# Surrogate-model predictions for possibly hypothetical materials (not first-principles results)

ML-r2SCAN+rVV10 run on Ag₈Pd₈Cd₈Sn₇WSe₃₂ (I4̄) finished: shear modulus = 13 GPa
ML-DFT-r2SCAN run on Y₁₂Ga₂C₃N₃ (P2₁/m) finished: shear modulus = 55 GPa
ML-DFT-r2SCAN run on Cr12In3Pd10Pt5Au3 (R-3m) finished: shear modulus = 55 GPa
ML-DFT-r2SCAN run on Sr₃Tm₂Ag₂PbS₈ (P1̄) finished: shear modulus = 32 GPa
ML-DFT-r2SCAN run on Hg₂BeTe₃ (Cc) finished: shear modulus = 20 GPa
ML-DFT-r2SCAN run on Sc₃Ru₁₀Se₁₀ (Ia3̄d) finished: shear modulus = 61 GPa
ML-DFT-r2SCAN run on Tb2Cu2In (P321) finished: shear modulus = 30 GPa
ML-r2SCAN+rVV10 run on B4HgTe3 (I4/mmm) finished: shear modulus = 26 GPa